Surrogate-model predictions

We ran ML-r2SCAN+rVV10 on a film of Os(0001) on VC(001) (remark: this method has passed no lab check, and failed one on pairs that react) and found that its work of separation is 4.04 J/m². We ran ML-r2SCAN+rVV10 on BiS2(110) [C2/m] with a HfC(100) [Fm-3m] overlayer (remark: this method failed a lab check: work of separation) and found that its work of separation is 0.91 J/m². When Immm LiC(101) on Pnma YF3(101) is calculated with ML-r2SCAN+rVV10, the work of separation is 0.48 J/m². When Fm-3m Al(110) on Fm-3m Au(111) is calculated with ML-r2SCAN+rVV10, the work of separation is 2.52 J/m². We ran ML-r2SCAN+rVV10 on Zn3P2(001) [P4_2/nmc] with an Au(100) [Fm-3m] overlayer (remark: this method failed a lab check: work of separation) and found that its work of separation is 1.39 J/m². We ran ML-r2SCAN+rVV10 on Cmcm ZrSi2(021) on P-43m Cu3TaSe4(110) (remark: this method failed a lab check: work of separation) and found that its work of separation is 1.06 J/m². We ran ML-r2SCAN+rVV10 on a film of Pb(111) on RhSi(110) (remark: this method has passed no lab check, and failed one on pairs that react) and found that its work of separation is 1.34 J/m². When RbBr(100) [Fm-3m] with a Co2FeAl(111) [Fm-3m] overlayer is calculated with ML-r2SCAN+rVV10 (remark: this method failed a lab check: work of separation), the work of separation is 0.36 J/m². We ran ML-r2SCAN+rVV10 on Co(100) [Fm-3m] with a TiSi2(001) [Fddd] overlayer and found that its work of separation is 4.88 J/m². When TaSi2(0001) [P6_422] with a Ni(111) [Fm-3m] overlayer is calculated with ML-r2SCAN+rVV10, the work of separation is 4.65 J/m². We ran ML-r2SCAN+rVV10 on Sr2NI(11-20) [R-3m] with a TiN(100) [Fm-3m] overlayer (remark: this method failed a lab check: work of separation) and found that its work of separation is 0.57 J/m². When a film of Bi(0001) on LaPO4(001) is calculated with ML-r2SCAN+rVV10 (remark: this method failed a lab check: a work of adhesion's change between two substrates), the work of separation is 0.33 J/m². When Tl2PtCl6(100) [Fm-3m] with a Be(0001) [P6_3/mmc] overlayer is calculated with ML-r2SCAN+rVV10 (remark: this method failed a lab check: work of separation), the work of separation is 0.3 J/m². When Li3N(11-20) [P6/mmm] with an Ag2ZnSiS4(010) [Pc] overlayer is calculated with ML-r2SCAN+rVV10, the work of separation is 1.62 J/m². When InSb(110) [F-43m] with a TiB2(10-12) [P6/mmm] overlayer is calculated with ML-r2SCAN+rVV10 (remark: this method failed a lab check: work of separation), the work of separation is 1.88 J/m². We ran ML-r2SCAN+rVV10 on GaSe(0001) [P-6m2] with an YGe(010) [Cmcm] overlayer (remark: this method failed a lab check: work of separation) and found that its work of separation is 0.77 J/m². When TiB(101) [Pnma] with a Co2B(101) [I4/mcm] overlayer is calculated with ML-r2SCAN+rVV10, the work of separation is 4.63 J/m². We ran ML-r2SCAN+rVV10 on HoN(100) [Fm-3m] with an Ir2P(111) [Fm-3m] overlayer (remark: this method failed a lab check: work of separation) and found that its work of separation is 2.42 J/m². When HfO2(111) [Fm-3m] with a CaMg2Sb2(0001) [P-3m1] overlayer is calculated with ML-r2SCAN+rVV10, the work of separation is 0.76 J/m². When P4/mmm MnIr(110) on Fd-3m HfMo2(110) is calculated with ML-r2SCAN+rVV10, the work of separation is 4.65 J/m². When Cu2ZnSnSe4(100) [I-4] with a BaNb7O9(001) [P4/mmm] overlayer is calculated with ML-r2SCAN+rVV10 (remark: this method failed a lab check: work of separation), the work of separation is 1.13 J/m². When YSi2(10-10) [P6/mmm] with a Co2FeAl(100) [Fm-3m] overlayer is calculated with ML-r2SCAN+rVV10, the work of separation is 5.13 J/m². When InPO4(010) [Cmcm] with a KLuS2(0001) [R-3m] overlayer is calculated with ML-r2SCAN+rVV10, the work of separation is 0.57 J/m². We ran ML-r2SCAN+rVV10 on P-62m TaN(10-10) on Fm-3m RbBr(110) (remark: this method failed a lab check: work of separation) and found that its work of separation is 0.74 J/m².